Estimated by a model fitted to DFT

Within ML-estimated r2SCAN+rVV10, Fd-3m YNi2(100) on C2/c BiVO4(010) (remark: this method failed a lab check: work of separation) is found to have a W_sep of 2.2 J m-2.
ScPt3(111) covered by Ir(100) was studied in ML-estimated r2SCAN+rVV10, where its W_sep equals 4.6 J m-2.
fluorite-type NiSi2(111) with a La(001) overlayer was studied in ML-estimated r2SCAN+rVV10 (remark: this method has passed no lab check, and failed one on pairs that react), where its W_sep equals 2.9 J m-2.
Li3Sb(111) covered by ScNi2(111) was studied in ML-estimated r2SCAN+rVV10 (remark: this method failed a lab check: work of separation), where its W_sep equals 1.7 J m-2.
Fm-3m Au(100) on P63/mmc BaAgP(0001) was studied in ML-estimated r2SCAN+rVV10 (remark: this method failed a lab check: work of separation), where its W_sep equals 1 J m-2.
Ta2C(10-10) covered by TaN(10-10) (P-62m) was studied in ML-estimated r2SCAN+rVV10, where its W_sep equals 5.6 J m-2.
Within ML-estimated r2SCAN+rVV10, TiSe2(0001) covered by Mo3Ge(111) is found to have a W_sep of 2.1 J m-2.
MnIr(110) covered by Pd4S(110) was studied in ML-estimated r2SCAN+rVV10, where its W_sep equals 4 J m-2.
Within ML-estimated r2SCAN+rVV10, Sb2S3(101) covered by Gd2BiO2(001) (remark: this method failed a lab check: work of separation) is found to have a W_sep of 2.3 J m-2.
Within ML-estimated r2SCAN+rVV10, Ni3Ge(111) covered by Ni(111) is found to have a W_sep of 4.5 J m-2.
LaRh2(110) covered by Rh(111) was studied in ML-estimated r2SCAN+rVV10, where its W_sep equals 3.8 J m-2.
Ibam V6Si5(110) on P63/mmc Tb(10-10) was studied in ML-estimated r2SCAN+rVV10, where its W_sep equals 3.5 J m-2.